{"compound": "cubic LuPd (110) covered by hexagonal Cr2AlC (0001)", "method": "ML-r2SCAN+rVV10", "contact potential difference V_CPD [eV]": 1.14}
{"compound": "NiNpOsO6", "space_group": "#74", "method": "ML-r²SCAN", "spin-orbit-corrected formation energy per atom [eV atom⁻¹]": -2.00}
{"compound": "orthorhombic RbErZnSe3", "space_group": "Cmcm, #63", "system": "substitutional iron impurity at the erbium site", "method": "ML-r2SCAN+rVV10, against HSE06's band edges", "remark": "4f levels left out", "depth of the deepest CTL from the closest band edge [eV]": 1.12}
{"compound": "SrCa(O2)2", "space_group": "#5", "method": "ML-HSE", "estimated E_g^SOC [eV]": 5.06}
{"compound": "As2S3", "space_group": "#14", "system": "Cl(S) defect", "method": "ML-HSE", "remark": "further charges may be stable", "(+/0) CTL below the CBM [eV]": 1.26}
{"compound": "Ba2Zn2(PO4)2(TeO3)", "space_group": "#14", "method": "ML-r2SCAN + SOC", "valence-band spin-splitting coefficient α [eV Å]": 0.0000}
{"compound": "PbC", "space_group": "#225", "method": "ML-HSE", "estimated E_g^SOC [eV]": 0.03}
{"compound": "TaN (10-11) [P-6m2] covered by orthorhombic Mo2C (111), coincidence cell 2", "method": "ML-r2SCAN+rVV10", "contact potential difference V_CPD [eV]": -0.10}
{"compound": "In32BiP31", "space_group": "#215", "method": "ML-r2SCAN+rVV10", "mean sound velocity v_m [km/s]": 2.90}
{"compound": "Ca2ScFeO5", "space_group": "Pnma", "method": "ML-r2SCAN+U", "vibrational free energy at 100 K [meV atom⁻¹]": 59.6}
{"compound": "HfAl2SiTcRh9", "space_group": "#160", "method": "ML-r²SCAN", "stiffness coefficient c13 [GPa]": 166}
{"compound": "Mn2InNi4O10", "space_group": "P21", "method": "ML-HSE", "estimated minimum direct band gap [eV]": 1.79}
{"compound": "Ge5Si7As2", "space_group": "#156", "system": "absolute temperature 300 K", "method": "ML-r2SCAN+rVV10", "median velocity of the phonons responsible for heat conduction [km/s]": 2.96}
{"compound": "Sr3Na2Cd2As4", "space_group": "#164", "system": "neutral V(Sr) defect, Sr-rich growth conditions", "method": "ML-r²SCAN", "E_f (unrelaxed) [eV]": 4.45}
{"compound": "BaLa3Mn6InO16", "space_group": "#115", "method": "ML-r2SCAN+U", "g(E_F) [per eV per atom]": 0.088}
{"compound": "C10I12Br10S8", "space_group": "#2", "method": "ML-r2SCAN+rVV10", "K/μ": 1.91}
{"compound": "Cd7CrTi6Ir2O24", "space_group": "#8", "method": "ML-HSE", "volume [A^3/atom]": 11.8}
{"compound": "NaZr6Be3Zn3Te2As13", "space_group": "P2", "method": "ML-r²SCAN", "largest thickness-shear coupling k² [%]": 1.0}
{"compound": "Pmmn RuB2(100) on Pm-3m TmTl(110)", "method": "ML-r2SCAN+rVV10", "contact potential difference V_CPD [eV]": 1.33}
{"compound": "Sn(100) on NbN(110) (rock salt structure)", "method": "ML-r2SCAN+rVV10", "interfacial separation [Å]": 2.33}
{"compound": "Sc4Ti3ZnSi2", "space_group": "#123", "method": "ML-r²SCAN", "ρλ along the worst axis [×10⁻¹⁶ Ω m²]": 51}
{"compound": "Na2Cd3SnN4", "space_group": "#8", "method": "ML-r²SCAN", "estimated smallest direct gap including spin–orbit coupling (SOC) [eV]": 0.19}
{"compound": "BaV2F12", "space_group": "#4", "method": "ML-r2SCAN+U+rVV10", "estimated minimum direct band gap [eV]": 3.43}
{"compound": "Ba11PbV24O72", "space_group": "#6", "method": "ML-r²SCAN", "volume [A^3/atom]": 15.0}
{"compound": "TlLaW2O8", "space_group": "#15", "method": "ML-DD-r2SCANH with spin-orbit coupling", "smallest vertical gap relative to the band gap E_g, both from DD-r2SCANH [eV]": 0.058}
{"compound": "Cs4Lu2NiAsS9", "space_group": "#1", "method": "ML-r2SCAN and PBEsol+U", "R (below E_g)": 0.173}
{"compound": "Ce2Np2S7", "space_group": "#44", "method": "ML-r²SCAN", "E-modulus [GPa]": 95}
{"compound": "BaCa5Mg6", "space_group": "#65", "method": "ML-r²SCAN", "reflectivity for light of wavelength 650 nm [%]": 57.8}
{"compound": "Ta4AuZnC2", "space_group": "#187", "method": "ML-r²SCAN", "volume [A^3/atom]": 14.4}
{"compound": "P63/mmc Cr2AlC(0001) on Pnma GeSe(100)", "method": "ML-r2SCAN+rVV10 with HSE06 band edges", "remark": "this method failed a lab check", "Schottky barrier height for holes [eV]": 1.08}
{"compound": "ScIrCuZn", "space_group": "I-4m2", "method": "ML-r²SCAN", "interband contribution to ε_2 at 0.75 eV": 33.0}
{"compound": "LaAl10Zn2Co2Sn6", "space_group": "#51", "method": "ML-r²SCAN", "interband contribution to ε_2 at 1.25 eV": 46.5}